Estimated by a model fitted to DFT

ML-estimated HSE06 predicts that Al substituting for Hf adjacent to C substituting for O in zircon-type HfSiO4 (remark: shallow levels aren't counted) has a E(0/-1) − E_VBM of 3.67 eV.

ML-predicted HSE06 predicts that the Ge_B-O_N pair in hexagonal BN has a binding energy for Ge_B(0) + O_N(+1) → Ge_B–O_N(+1) of 0.96 eV.

surrogate HSE06 predicts that one C atom in an interstitial position directly beside the Si_Al substitutional defect in wurtzite AlN (P63mc) has a binding energy (positive if they attract) (Si_Al(+1) + C_i(+1) → Si_Al–C_i(+2)) of -0.34 eV.

ML-predicted HSE06 gives a K_i interstitial beside a Si vacancy in 4H-SiC a charge-conserving binding energy for v_Si(-1) + K_i(+1) → v_Si–K_i(0) of 2 eV.

ML-estimated HSE06 gives a complex of a Li_Ga substitution and an extra, interstitial nickel atom in zinc-blende GaP (F-43m) a binding energy (attraction positive) for Li_Ga(-1) + Ni_i(+1) → Li_Ga–Ni_i(0) of 1.79 eV.

ML-estimated HSE06 predicts that lithium in place of one zirconium atom next to scandium in place of one hafnium atom in Hf0.5Zr0.5O2 in hafnia's polar orthorhombic form, with Hf and Zr in alternate (001) planes (remark: shallow levels aren't counted) has an energy of the 0/-1 transition above the valence band top of 1.16 eV.

estimated HSE06 gives a single Al atom replacing Sc in the first coordination shell of the Cd-on-Sc substitution in cubic Sc2O3 a binding energy for all-neutral constituents of 0.28 eV.

ML-predicted HSE06 predicts that Zn on Cu's site next to interstitial vanadium (V, which isn't a vacancy) in Cu2O (Pn-3m) has a binding energy of the complex (Zn$_{\mathrm{Cu}}^{0}$ + vanadium$_{\mathrm{i}}^{0}$ ⇌ (Zn$_{\mathrm{Cu}}$–vanadium$_{\mathrm{i}}$)$^{0}$, energy cost of separating the pair) of 1.05 eV.

ML-estimated HSE06 gives a Cl_i interstitial beside substitutional Si on the Al sublattice in θ-Al2O3 (remark: shallow levels aren't counted) an energy of the 0/-2 transition above the valence band top of 6.44 eV.

ML-estimated HSE06 gives F on N's site next to Si on N's site in wurtzite GaN a complex binding energy, F_N(+2) + Si_N(+1) → F_N–Si_N(+3) of -0.43 eV.

surrogate HSE06 predicts that B at a site normally held by In and the F-on-O substitution side by side in bixbyite In2O3 (Ia-3) has a binding energy when E_F lies at the host's own trapped hole's level of 0.1 eV.

ML-predicted hybrid DFT (HSE06) predicts that a missing Se atom complexed with the vanadium interstitial in 2H-Se2W (P63/mmc) (remark: shallow levels aren't counted) has a trap level Et − Ev (2+/1+) of 0.02 eV.

ML-estimated HSE06 gives a single N atom replacing O and Cd occupying one Si site on neighbouring sites in α-quartz SiO2 (remark: shallow levels aren't counted) a +2/+1 charge-state transition energy above the VBM of 1.1 eV.

ML-r2SCAN gives the -1 state of B_int in wurtzite ZnO a migration energy of 1.29 eV.

ML-estimated HSE06 predicts that Mo on the Ga sublattice and N occupying one O site on neighbouring sites in β-Ga2O3 has a binding energy in the neutral charge state of 1.5 eV.

ML-predicted HSE06 gives Fe on Hf's site next to Mg on Hf's site in m-HfO2 (remark: shallow levels aren't counted) a (-1/-3) level measured from the valence band maximum of 1.8 eV.